Compound & Symmetry & Theory & Result \\
\hline
Ra3Sr3Mo2Ru2O14 & R-3c & ML-HSE06 & high-frequency dielectric constant 5.89 \\
Mn2ScTaO6 & R-3 & ML-HSE06 & high-frequency dielectric constant 4.47 \\
Ba3Cr2PtSe7O & Pmm2 & ML-HSE06 & high-frequency dielectric constant 7.71 \\
monoclinic Mg₂Sn₂As₃P & No. 5 & ML-HSE06 & high-frequency dielectric constant 8.9 \\
monoclinic C₄H₁₀HgS₂ & No. 15 & ML-r2SCAN & ε_∞ (r2SCAN) 3.21 \\
Ba2CdAs2 & Cmc21 & ML-r2SCAN & high-frequency dielectric constant 9.4 \\
monoclinic BiCuRuSe₄ & No. 4 & ML-r2SCAN & ε_∞ (r2SCAN) 18.2 \\
triclinic C₈H₇N₃O₄ & No. 2 & ML-r2SCAN & ε_∞ (r2SCAN) 3.09 \\